Estimated by a model fitted to DFT

compound & theory & work of separation [J/m²] \\
\hline
P4/mmm TiAl(001) with a Cmcm NbB(111) overlayer & estimated r²SCAN+rVV10 & 5.16 \\